Estimates, from a fitted model

# ML-estimated band gap [eV]; ML-estimated high-frequency permittivity
KTe3AlO8 (space group P-1) is 4.10 3.66
BeIn$_{3}$K$_{9}$Se$_{10}$ is 2.59 4.07
Cu$_{1.9}$Co$_{0.1}$O is 2.40 6.9
In$_{2}$MnN$_{2}$S$_{2}$ is 1.31 7.6
O$_{10}$Sn$_{2}$SrV$_{2}$ is 2.66 3.70
CsSnCl$_{0.9}$Br$_{2.1}$ is 2.05 4.87
In0.55Ga0.45P is 1.89 9.2
Ge0.01Se0.99Pb0.99S0.01 is 0.23 22.9
Cl0.8Zn0.2H2O2 is 6.38 2.50
Sr2ScSbS0.04O5.96 is 3.83 3.80
CrN$_{4}$Ni$_{2}$Zn is 0.60 11.8
AgGa$_{0.4}$In$_{0.6}$Se$_{2}$ is 1.47 7.1
Li$_{2}$Al$_{0.94}$In$_{0.06}$BSe$_{4}$ is 3.37 5.0
BrO is 3.40 3.78
SnS$_{0.8}$O$_{0.2}$ (space group Cmcm, #63) is 1.07 12.0
B$_{6}$As$_{0.3}$P$_{0.7}$ is 3.34 6.8